Within ML-r²SCAN, YBe (space group Cmcm) is found to have a rms Fermi velocity of 3.6 ×10⁵ m/s. Within ML-r²SCAN, Au3Pd2Ga2 (space group C2/m) is found to have an absorption of a small sphere in water (400 to 700 nm) of 22 μm²/μm³.